Compound, Space group, System, Method, Result
orthorhombic lithium indium selenide (Li₅InSe₄), "Pmmn, orthorhombic", at 300 K, ML-r2SCAN+rVV10, monoisotopic lattice thermal conductivity 2.71 W/m-K
monoclinic manganese indium germanide (Mn₃In₂Ge), "C2/m, monoclinic", (11-1) facet, ML-r2SCAN+rVV10, work function 4.23 eV
monoclinic potassium gold oxide (KAuO₃), "P2₁, monoclinic", (110) facet, ML-r2SCAN+rVV10, surface energy per unit area 0.45 J/m^2
La3Al4Ga2Cu2Ir4, Immm, -, ML-DFT (r2SCAN), E_form -0.75 eV/atom